Read every value below as a machine-learned estimate of what the stated method would give, not as a calculation or measurement. Some random noise has been added.

ML-estimated r2SCAN dopant segregation energy (best interface site relative to the semiconductor interior, negative if the interface is preferred) for an interstitial Cr atom at the interface between Eu and SiGe(001) (remark: an idealized interface): -2.4 eV.
In ML-estimated HSE06, the incremental interstitial binding energy associated with an interstitial S atom trapped by a complex of one vacancy and four Ga on adjoining lattice sites in Si (remark: all defects neutral) is about 5.9 eV.
The value we adopt for the ML-estimated r2SCAN dopant segregation energy (positive if the dopant prefers the semiconductor interior to every interface site) of the Nb/Si(001) interface with Pt at an interstitial site (remark: an idealized interface) is about -2.8 eV.
For the segregation energy of a single As atom replacing Si at the interface of amorphous Mg0.8Al0.2O1.1 on Si(001) (remark: an idealized interface; a learned potential made the glass), ML-estimated r2SCAN yields about -0.33 eV.
The cumulative binding energy for a complex of one vacancy and one N and two Se on adjoining lattice sites in silicon (remark: all defects neutral), according to ML-estimated HSE06, is 7.9 eV.
Q: What is the ML-estimated r2SCAN+rVV10 relaxed interfacial work of separation for In(101) on Sr-ended SrVO3(001) (cubic perovskite structure) with an amount of B equivalent to 0.75 ML trapped beneath the film (remark: this method has passed no lab check, and failed one on pairs that react)? A: 0.75 J/m².
In the case of one Cr atom in an interstitial position and the Se-on-O substitution side by side in β-Ga2O3, the pair stabilization energy (energy saved by combining two neutral defects into a neutral complex) from ML-estimated HSE06 is about -0.7 eV.
Modelling a defect pair in zinc-blende BAs with a single H atom replacing As next to Zn substituting for B with ML-estimated HSE06, one finds that the pair dissociation energy (energy needed to split the neutral pair into isolated neutral defects) is about 1.9 eV.
Method: ML-estimated r2SCAN; property: interface segregation energy; structure: a single Ti interstitial located at the Si(001)/Mo3Ga boundary (remark: an idealized interface); value: about -2.9 eV.
Using ML-estimated HSE06, we find that the total association energy (energy released when the vacancy and all dopants come together, all species neutral) for a cluster of one Te and two C substituted next to a vacancy in germanium is 3.0 eV.
The pair dissociation energy (energy needed to split the neutral pair into isolated neutral defects) obtained with ML-estimated HSE06 for Sc at an interstitial site paired with a single Pd atom replacing Zr at nearest-neighbour distance in Hf0.5Zr0.5O2 in hafnia's polar orthorhombic form, with Hf and Zr in alternate (001) planes is 7.2 eV.
The interface segregation energy (referenced to the dopant inside the semiconductor, negative if the best interface site attracts it) obtained with ML-estimated r2SCAN for the Sb_Si substitutional defect at the boundary between Si(110) and a film of Pt2Si (ThH2 type) (remark: an idealized interface) is about -0.9 eV.
